Machine-learning estimates, not calculations

formula, space group, system, theory, result
zinc-blende SiGe, F-43m, "Al on Si's site next to Sc on Ge's site, an ordered alloy", surrogate HSE06, binding energy E_b for neutral defects (> 0 is attractive) 0.11 eV
sinoite (Si2N2O), -, Ga–vacancy complex (Ga_{Si}–Va_{Si}), surrogate HSE06, binding energy E_b for Fermi level in the middle of the gap (> 0 is attractive) -0.7 eV
InP, -, Mn–S complex (Mn_{In}–S_{P}), estimated HSE06, binding energy E_b for Mn_{In}^0 + S_{P}^1+ -> (Mn_{In}-S_{P})^1+ (> 0 is attractive) 0.27 eV
2H-WSe2, P63/mmc, As on W's site next to N on Se's site, ML-HSE06, binding energy E_b for neutral defects (> 0 is attractive) 0.34 eV
o-HfO2, "Pca21, No. 29", Sn–vacancy complex (Sn_{Hf}–Va_{O}), estimated HSE06, binding energy E_b for Sn_{Hf}^0 + Va_{O}^0 -> (Sn_{Hf}-Va_{O})^0 (> 0 is attractive) 1.54 eV
CuAu-I ordered GaInAs2, -, "Hf–Se complex (Hf_{Ga}–Se_{As}), alloy with ordered site occupancy", ML-predicted HSE06, binding energy E_b for Hf_{Ga}^1+ + Se_{As}^1+ -> (Hf_{Ga}-Se_{As})^2+ (> 0 is attractive) -0.32 eV
cubic Y2O3, -, Lu–H complex (Lu_{Y}–H_{i}), surrogate HSE06, binding energy E_b for Lu_{Y}^0 + H_{i}^1- -> (Lu_{Y}-H_{i})^1- (> 0 is attractive) 0.01 eV
A-type La2O3, -, Fe–Cl complex (Fe_{La}–Cl_{i}), ML-predicted HSE06, binding energy E_b for Fe_{La}^3- + Cl_{i}^1- -> (Fe_{La}-Cl_{i})^4- (> 0 is attractive) 0.39 eV
rutile GeO2, -, Cl–Y complex (Cl_{O}–Y_{Ge}), ML-estimated HSE06, binding energy E_b for Fermi level at the conduction band minimum (> 0 is attractive) 0.64 eV
beta-Si3N4, -, vacancy–vacancy complex (Va_{N}–Va_{Si}), ML-HSE06, binding energy E_b for Fermi level in the middle of the gap (> 0 is attractive) 4.54 eV
4H-SiC, P63mc, "vanadium (V, which isn't a vacancy) on Si's site next to Zn on Si's site", ML-predicted HSE06, binding energy E_b for neutral defects (> 0 is attractive) 1.43 eV
α-quartz SiO2, -, vacancy–Na complex (Va_{O}–Na_{i}), ML-HSE06, binding energy E_b for Fermi level at the valence band maximum (> 0 is attractive) -1.63 eV
2H-MoS2, P63/mmc, W on Mo's site next to W on Mo's site, estimated HSE06, binding energy E_b for neutral defects (> 0 is attractive) -0.17 eV
wurtzite AlN, P63mc, vacancy of Al next to interstitial Co, ML-predicted HSE06, binding energy E_b for Va_{Al}^0 + Co_{i}^2+ -> (Va_{Al}-Co_{i})^2+ (> 0 is attractive) 3.35 eV
beta-Ga2O3, C2/m, Br on O's site next to interstitial Li, ML-HSE06, binding energy E_b for Fermi level at the host's own trapped hole's level (> 0 is attractive) -0.32 eV
Si, -, Cu–Si complex (Cu_{i}–Si_{i}), estimated HSE06, binding energy E_b for Fermi level in the middle of the gap (> 0 is attractive) 0.8 eV
ZrHfO4, "Pc, No. 7", "Sr–vacancy complex (Sr_{Hf}–Va_{Zr}), alloy with ordered site occupancy", ML-estimated HSE06, binding energy E_b for Fermi level in the middle of the gap (> 0 is attractive) -0.68 eV
rutile TiO2, P42/mnm, F on O's site next to Lu on Ti's site, estimated HSE06, binding energy E_b for F_{O}^1+ + Lu_{Ti}^1+ -> (F_{O}-Lu_{Ti})^2+ (> 0 is attractive) 0.13 eV
ZnTe, F-43m, interstitial Li next to interstitial Ni, ML-HSE06, binding energy E_b for Li_{i}^1+ + Ni_{i}^0 -> (Li_{i}-Ni_{i})^1+ (> 0 is attractive) 0.12 eV
wurtzite BeO, P63mc, Hf on Be's site next to interstitial F, ML-predicted HSE06, binding energy E_b for Hf_{Be}^0 + F_{i}^1- -> (Hf_{Be}-F_{i})^1- (> 0 is attractive) 1.6 eV
GaN, -, Mg–Nb complex (Mg_{Ga}–Nb_{Ga}), surrogate HSE06, binding energy E_b for neutral defects (> 0 is attractive) 3.19 eV
Ge, -, complex of a native Ge interstitial and a vanadium interstitial, estimated HSE06, binding energy E_b for Ge_{i}^0 + vanadium_{i}^0 -> (Ge_{i}-vanadium_{i})^0 (> 0 is attractive) 1.45 eV
AlAs, -, Cl–W complex (Cl_{As}–W_{Al}), ML-estimated HSE06, binding energy E_b for Fermi level at the conduction band minimum (> 0 is attractive) 1.23 eV
hexagonal BN, -, I–H complex (I_{N}–H_{i}), ML-estimated HSE06, binding energy E_b for I_{N}^2+ + H_{i}^1+ -> (I_{N}-H_{i})^3+ (> 0 is attractive) -1.16 eV
ZnGaInO4, "P2/m, No. 10", "P–vacancy complex (P_{Ga}–Va_{O}), alloy with ordered site occupancy", ML-estimated HSE06, binding energy E_b for neutral defects (> 0 is attractive) 0.34 eV
α-Al2O3, R-3c, Fe on Al's site next to Te on O's site, estimated HSE06, binding energy E_b for neutral defects (> 0 is attractive) 0.9 eV
GaP, -, Li–Si complex (Li_{Ga}–Si_{Ga}), ML-predicted HSE06, binding energy E_b for Li_{Ga}^1- + Si_{Ga}^1+ -> (Li_{Ga}-Si_{Ga})^0 (> 0 is attractive) 0.52 eV
fluorite CaF2, -, N–P complex (N_{F}–P_{Ca}), estimated HSE06, binding energy E_b for N_{F}^0 + P_{Ca}^1+ -> (N_{F}-P_{Ca})^1+ (> 0 is attractive) 3.82 eV
tetragonal SnO, -, Ba–vacancy complex (Ba_{Sn}–Va_{O}), ML-predicted HSE06, binding energy E_b for Ba_{Sn}^0 + Va_{O}^0 -> (Ba_{Sn}-Va_{O})^0 (> 0 is attractive) 0.06 eV
zinc-blende GaAs, F-43m, Al on Ga's site next to interstitial H, ML-HSE06, binding energy E_b for Fermi level in the middle of the gap (> 0 is attractive) 0.08 eV
bixbyite In2O3, -, Be–Ga complex (Be_{In}–Ga_{In}), ML-estimated HSE06, binding energy E_b for Be_{In}^1- + Ga_{In}^0 -> (Be_{In}-Ga_{In})^1- (> 0 is attractive) -0.01 eV